Estimated by a model fitted to DFT

Task: estimate the surrogate r2SCAN result for diffusing Ge interstitials carrying total charge -2 in BeO (P63mc) (wurtzite).
Answer: migration barrier 1.54 eV

Task: estimate the surrogate HSE06 result for Co atom at an interstitial site with charge +3 in Sc2O3 (bixbyite).
Answer: migration barrier 1.95 eV

Task: estimate the surrogate HSE06 result for the P_Ga–V_Ga complex, q = -3 in Ga2O3 (β-phase).
Answer: long-range migration barrier 3.17 eV

Task: estimate the ML-estimated r2SCAN result for mobile interstitial La [+3] in BAs (zinc-blende).
Answer: diffusion barrier 2.37 eV

Q: What does ML-predicted r2SCAN give for Ni_In bound to a nearest-neighbour In vacancy [-2] in zinc-blende InP?
A: The hopping barrier for long-range diffusion is 1.99 eV.

Q: What does ML-predicted r2SCAN give for diffusing S interstitials in charge state +2 in bixbyite Y2O3?
A: The migration enthalpy is 1.58 eV.

Task: estimate the estimated HSE06 result for I atom at an interstitial site [-1] in SiC (3C).
Answer: rate-limiting migration barrier 1.51 eV

Q: What does ML-HSE06 give for diffusing Au interstitials carrying total charge +2 in HfO2 (monoclinic)?
A: The migration enthalpy is 3.28 eV.

Task: estimate the estimated HSE06 result for interstitially diffusing P [0] in zinc-blende ZnTe.
Answer: long-range migration barrier 0.58 eV

Task: estimate the ML-predicted r2SCAN result for mobile interstitial Si, q = +2 in Al2O3 (R-3c) (corundum).
Answer: migration barrier 2.61 eV

Q: What does ML-predicted r2SCAN give for interstitial Sb atoms with charge +1 in diamond?
A: The kinetic barrier to long-range diffusion is 5.92 eV.

Task: estimate the ML-predicted r2SCAN result for vacancy-mediated Li_Nb (V_Nb partner) in Nb (Im-3m) (bcc).
Answer: energy barrier for diffusion (excluding formation) 0.86 eV

Task: estimate the ML-estimated HSE06 result for interstitial Zn diffusion in ZrO2 (P21/c) (monoclinic, charge +2).
Answer: migration energy 2.22 eV

Q: What does estimated r2SCAN give for nickel migration by the interstitial mechanism in GaSb (F-43m) (zinc-blende, charge +1)?
A: The activation energy for migration is 0.25 eV.

Task: estimate the estimated r2SCAN result for migration of interstitial Mn in Ge (Fd-3m) (diamond-cubic, charge +2).
Answer: migration barrier 0.58 eV

Q: What does estimated r2SCAN give for Co_Si bound to a nearest-neighbour Si vacancy in the +1 charge state in silicon?
A: The energy barrier for diffusion (excluding formation) is 1.37 eV.

Q: What does surrogate HSE06 give for the interstitial Pd atom with charge 0 in orthorhombic YF3?
A: The rate-limiting migration barrier is 0.75 eV.

Q: What does estimated r2SCAN give for Zr on the Cd site paired with a Cd vacancy [-2] in CdTe (zinc-blende)?
A: The migration energy is 1.57 eV.

Q: What does ML-estimated r2SCAN give for Sc_Rh bound to a nearest-neighbour Rh vacancy in Rh (Fm-3m) (fcc)?
A: The migration energy is 1.9 eV.

Q: What does ML-estimated r2SCAN give for As_C with a neighbouring V_C in TaC (Fm-3m) (rock-salt)?
A: The migration barrier is 4.12 eV.

Task: estimate the ML-r2SCAN result for Sb_Au–V_Au pair in Au (Fm-3m) (fcc).
Answer: diffusion barrier 0.68 eV

Q: What does ML-r2SCAN give for O(i), q = +2 in GaN (wurtzite)?
A: The long-range migration barrier is 2.17 eV.

Q: What does estimated r2SCAN give for the +3 state of Ta(i) in Cu2O (Pn-3m) (cuprite)?
A: The kinetic barrier to long-range diffusion is 0.93 eV.

Task: estimate the ML-predicted HSE06 result for Sb_i(+1) in SnO (P4/nmm) (tetragonal).
Answer: activation energy for migration 0.74 eV